Output of a DFT surrogate for possibly hypothetical materials (not calculations).

| formula | theory | remark | estimated E$_{g}$ (with band tails) [eV] |
|---|---|---|---|
| silicon lanthanum oxynitride glass (La/(Si+La) = 0.13, N/(N+O) = 0.18) | ML-r2SCAN | a learned potential made the glass | 3.58 |
| Si$_{0.53}$Sc$_{0.34}$Sr$_{0.07}$Y$_{0.06}$O$_{1.73}$ glass | ML-HSE06 | a learned potential made the glass | 5.63 |
| La$_{0.66}$Si$_{0.17}$Al$_{0.17}$O$_{1.58}$ glass | ML-HSE06 | a learned potential made the glass | 5.23 |
| silicon lanthanum oxynitride glass (La/(Si+La) = 0.06, N/(N+O) = 0.27) | ML-r2SCAN | a learned potential made the glass | 3.45 |
| silicon lanthanum oxynitride glass (La/(Si+La) = 0.04, N/(N+O) = 0.27) | ML-r2SCAN | a learned potential made the glass | 3.49 |
| Ta$_{0.62}$Mg$_{0.34}$Y$_{0.04}$O$_{1.95}$ glass | ML-r2SCAN | a learned potential made the glass | 3.79 |
| amorphous La56Ga28Sc16 oxynitride with 27% N | ML-r2SCAN | a learned potential made the glass | 2.71 |
| Ta$_{0.6}$Si$_{0.4}$O$_{2.3}$ glass | ML-r2SCAN | a learned potential made the glass | 3.88 |